Machine-learning estimates, not calculations

## hexagonal Os (10$\bar{1}$1)/orthorhombic CoGe$_{2}$ (201)
ML-predicted r2SCAN+rVV10 results
work of separation: 4.1 J/m²

## tetragonal In (110)/tetragonal Ta$_{4}$N$_{5}$ (100)
ML-predicted r2SCAN+rVV10 results
work of separation: 1.63 J/m²

## cubic PrB$_{6}$ (111)/cubic Al (111)
ML-predicted r2SCAN+rVV10 results
work of separation: 1.38 J/m²

## cubic NdHg (110)/cubic CaF$_{2}$ (111)
ML-predicted r2SCAN+rVV10 results
remark: this method failed a lab check: work of separation
work of separation: 0.49 J/m²

## Fd-3m ZrMo2(100) on I4/mmm NbGa3(112)
ML-predicted r2SCAN+rVV10 results
work of separation: 4.18 J/m²

## cubic LuMg (111)/cubic ZrB$_{12}$ (111)
ML-predicted r2SCAN+rVV10 results
work of separation: 5.04 J/m²

## tetragonal LaOF (100)/monoclinic As$_{2}$S$_{3}$ (010)
ML-predicted r2SCAN+rVV10 results
work of separation: 0.69 J/m²

## tetragonal MoSi$_{2}$ (001)/cubic NdSe (100)
ML-predicted r2SCAN+rVV10 results
work of separation: 1.93 J/m²

## cubic Ir (111)/rhombohedral PrAlO$_{3}$ (0001)
ML-predicted r2SCAN+rVV10 results
remark: this method failed a lab check: work of separation
work of separation: 1.25 J/m²

## tetragonal TiSb$_{2}$ (101)/cubic Al (111)
ML-predicted r2SCAN+rVV10 results
work of separation: 1.53 J/m²

## Cmcm ScSi(010) on P-3m1 Nd2O3(01-11)
ML-predicted r2SCAN+rVV10 results
remark: this method failed a lab check: work of separation
work of separation: 1.47 J/m²

## Fm-3m NaBr(110) on I-42m Cu2ZnSiTe4(001)
ML-predicted r2SCAN+rVV10 results
work of separation: 0.44 J/m²

## P6/mmm ZrB2(10-11) on Pm-3m ThTe(110)
ML-predicted r2SCAN+rVV10 results
work of separation: 2.09 J/m²

## hexagonal MnAs (10$\bar{1}$0)/orthorhombic RuGa$_{2}$ (010)
ML-predicted r2SCAN+rVV10 results
remark: this method failed a lab check: work of separation
work of separation: 2 J/m²

## cubic PrB$_{6}$ (111)/tetragonal FeNi (001)
ML-predicted r2SCAN+rVV10 results
work of separation: 3.03 J/m²

## cubic TmAu (111)/tetragonal BaNb$_{4}$O$_{6}$ (001)
ML-predicted r2SCAN+rVV10 results
work of separation: 2.3 J/m²

## triclinic CaGe$_{2}$O$_{5}$ (100)/tetragonal WO$_{3}$ (001)
ML-predicted r2SCAN+rVV10 results
work of separation: 0.71 J/m²

## C2/m CoGe(110) on P21/m Pt6Si5(001)
ML-predicted r2SCAN+rVV10 results
work of separation: 3.54 J/m²

## I4/mcm Fe2B(101) on P-6m2 ZrTe(11-20)
ML-predicted r2SCAN+rVV10 results
work of separation: 2.41 J/m²

## hexagonal Zn (0001)/tetragonal TiGa$_{3}$ (112)
ML-predicted r2SCAN+rVV10 results
work of separation: 1.67 J/m²

## Fm-3m Ca(111) on I4/mmm Sr2TiO4(110)
ML-predicted r2SCAN+rVV10 results
remark: this method failed a lab check: work of separation
work of separation: 1.3 J/m²

## cubic Pb (111)/cubic CsBr (110)
ML-predicted r2SCAN+rVV10 results
remark: this method failed a lab check: work of separation
work of separation: 0.28 J/m²

## rhombohedral LaSb$_{5}$O$_{12}$ (10$\bar{1}$4)/cubic Cs$_{2}$SnCl$_{6}$ (110)
ML-predicted r2SCAN+rVV10 results
work of separation: 0.35 J/m²

## ZrSiO$_{4}$ (101) with a Ce (001) overlayer
ML-predicted r2SCAN+rVV10 results
remark: this method failed a lab check: a work of adhesion's change between two substrates
work of separation: 1.88 J/m²

## orthorhombic CoGe$_{2}$ (110)/tetragonal Cu$_{2}$CdSiTe$_{4}$ (103)
ML-predicted r2SCAN+rVV10 results
remark: this method failed a lab check: work of separation
work of separation: 1.51 J/m²

## cubic HfIr$_{3}$ (111)/rhombohedral MgPdF$_{6}$ (01$\bar{1}$2)
ML-predicted r2SCAN+rVV10 results
remark: this method failed a lab check: work of separation
work of separation: 2.97 J/m²

## Fm-3m Ag(111) on Fm-3m LaS(100)
ML-predicted r2SCAN+rVV10 results
work of separation: 1.29 J/m²

## tetragonal YSi$_{2}$ (001)/cubic Pd$_{3}$Sn (111)
ML-predicted r2SCAN+rVV10 results
work of separation: 2.77 J/m²

## cubic HoS (100)/W (100) (Im$\bar{3}$m)
ML-predicted r2SCAN+rVV10 results
work of separation: 2.47 J/m²

## orthorhombic Sr$_{2}$Si (001)/hexagonal ZnO (10$\bar{1}$0)
ML-predicted r2SCAN+rVV10 results
work of separation: 1.59 J/m²

## cubic YPt$_{3}$ (100)/tetragonal Pt$_{2}$Si (112)
ML-predicted r2SCAN+rVV10 results
work of separation: 3.41 J/m²

## P21/m ZrTe3(001) on Pm-3m LaPb3(110)
ML-predicted r2SCAN+rVV10 results
work of separation: 0.91 J/m²